Estimates for ideal, clean interfaces

When cubic ScPtSb (110) with a cubic Co$_2$MnSi (110) overlayer is calculated with ML-predicted r2SCAN+rVV10 (remark: this method failed a lab check: work of separation), the work of separation is 2.7 J/m².